A machine-learned model estimated all of the following values to approximate the stated functional; they are not calculations or measurements. Some random noise has been added.

With the ML-r²SCAN functional, the relaxed separation work for the interface between Os(0001) and Ga<sub>2</sub>O<sub>3</sub>(100) (β-gallia type) containing Si at 13.3 atoms per nm² (remark: not checked against measurements) works out to 0.04 J/m².
We report the ML-r²SCAN segregation energy (dopant energy at the best interface site minus that inside the semiconductor) for the Nb<sub>3</sub>Ge/Si(001) interface with substitutional Mg on the Si site (remark: an idealized interface) as -3.31 eV.
The sequential binding energy (energy with which the preformed neutral cluster holds one further neutral interstitial) that ML-HSE06 assigns to the W interstitial attached to the dopant-decorated vacancy S4V in elemental silicon is 0.8 eV.
Going by ML-HSE06, the binding energy (positive if they attract) (between neutral defects) for a nitrogen–carbon defect pair (N_i–C_Ti) in rutile (titanium dioxide) should be 1.4 eV.
Evaluating the relaxed work of separation (cost per unit area of detaching the film, with the impurity on the more favourable face) for Pd-terminated delafossite-type PdCoO<sub>2</sub>(0001) covered first with 13.1 atoms of Mn per square nanometre and then with Fe(110) (remark: not checked against measurements) with ML-r²SCAN gives 4.7 J/m².
ML-HSE06 complex binding energy (energy released on pairing) for neutral pair from neutral constituents for the Pd–Fe complex (Pd$_{i}$–Fe$_{i}$) in sinoite (disilicon dinitride oxide): about 2.1 eV.
The ML-r²SCAN interface segregation energy for P occupying one Ge site at the interface between ZrRh<sub>3</sub> and Ge(110) (remark: an idealized interface) is about -1.4 eV.
Here the E<sub>b</sub> (neutral pair from neutral constituents, isolated defects minus complex) for a defect pair of silicon on the antimony site and interstitial vanadium in GaSb is given by ML-HSE06 as 1.20 eV.
Property: relaxed work of adhesion; system: W(110) deposited over Ti at 2/3 monolayer coverage on rock salt-type MgO(110) (remark: this method failed a lab check: a work of adhesion's change between two substrates); ML-r²SCAN+rVV10 value: 2.8 J/m².
Entry for a complex of a Sc interstitial and a vanadium interstitial in GaAs: ML-HSE06 E_bind for neutral defects (positive = bound) = about 1.1 eV.
Within ML-HSE06, the incremental binding energy (separate cluster and interstitial minus the combined complex, all neutral) for the complex formed when a single Pd interstitial joins the Sn4V cluster in diamond cubic Si (#227) comes to 1.4 eV.
Based on ML-r²SCAN+rVV10, the relaxed separation work for an overlayer of TiN(001) on fluorite-type ThO<sub>2</sub>(111) with B impurities at 6.3e14 cm⁻² at the buried interface (remark: this method failed a lab check: a work of adhesion's change between two substrates) is estimated at 1.11 J/m².
Applied to CuPd(110) deposited over an amount of Zr equivalent to 1/2 ML on rutile-type IrO<sub>2</sub>(100) (remark: this method has passed no lab check, and failed one on pairs that react), ML-r²SCAN+rVV10 gives the work of separation (relaxed, with the impurity staying on whichever surface gives the lower energy) as about 1.9 J/m².
With the ML-r²SCAN functional, the work of separation (relaxed, with the impurity staying on whichever surface gives the lower energy) for Al(111) bonded to C49-type HfSi<sub>2</sub>(101) with 10.7 Mn atoms per square nanometre in between (remark: not checked against measurements) works out to 4.21 J/m².
Note that the ML-HSE06 interstitial-to-cluster binding energy for an interstitial Cr atom bound to a complex of one vacancy and three In on adjoining lattice sites in α-germanium (remark: all defects neutral) is 2.1 eV.
Note on Li(110) on anti-CdI2-type Ta<sub>2</sub>C(0001) with 0.85 ML of N between them (remark: this method has passed no lab check, and failed one on pairs that react): relaxed separation work with ML-r²SCAN+rVV10 is 3.77 J/m².
